Estimates, from a fitted model

For each compound: ML-estimated forbidden gap [eV]; ML-estimated volume modulus [GPa]; ML-estimated shear modulus [GPa]
AgIn₂AsS₂ (I4̄m2) | 1.1 53 19.0
Cs3NdIn3AgS8 | 2.6 29 14.3
YBi₂S₄Cl | 1.4 48 25.3
Ge₀.₁₅Si₀.₈₅AlSe | 1.8 37 23.8
K₂SnSe₃ | 2.2 16 8.1
Ga0.05Al0.95As | 2.2 74 42.4
SrCl₀.₆F₁.₄ (Fm3̄m) | 8.6 60 29.9
K2Ge(AsO3)2 | 4.3 43 25.1